formula  theory  result
SrF$_2$(110) (Fm$\bar{3}$m) deposited on Ba$_2$ZnN$_2$(001) (I4/mmm), lattice match 2  ML-r²SCAN+rVV10 with HSE06 band edges  valence-band offset (SrF$_2$ minus Ba$_2$ZnN$_2$) -6.43 eV
Sr$_4$P$_2$O(110) (I4/mmm) deposited on Rb$_2$O(111) (Fm$\bar{3}$m)  ML-r²SCAN+rVV10 with HSE06 band edges  valence-band offset (Sr$_4$P$_2$O minus Rb$_2$O) 1.29 eV
PbSe(111) (Fm$\bar{3}$m) deposited on MnF$_2$(100) (P4$_2$/mnm)  ML-r²SCAN+rVV10 with HSE06 band edges  valence-band offset (PbSe minus MnF$_2$) 3.11 eV
BaMg$_2$Bi$_2$(0001) (P$\bar{3}$m1) deposited on Li$_2$Se(110) (Fm$\bar{3}$m), lattice match 2  ML-r²SCAN+rVV10 with HSE06 band edges  valence-band offset (BaMg$_2$Bi$_2$ minus Li$_2$Se) 2.34 eV